Estimates, from a fitted model

compound | ML-estimated bulk modulus B [GPa]
ScGa₀.₇₅In₀.₂₅O₃, 186
Mn₃.₆Sn₀.₄, 97
In₅SiB₂, 69
Cu2F7, 24.7
Al5Sb3, 57
Fe0.4Mn0.6Sb2O4, 51
Li₂BHS₃ [Pnma], 16.6
CeNi₁₃ [Fm3̄c], 176
CuAs₂, 83
MgB₂S₄, 62
Mg₀.₂₁Fe₀.₇₉O [Fm3̄m], 153
Ni₃Mo₃O, 278
Fe₁.₃Mg₀.₇SiO₄, 141
SmCu₁₁Pd₃, 134
Nb6InGeC4, 201
ZrP₂S₇, 17.2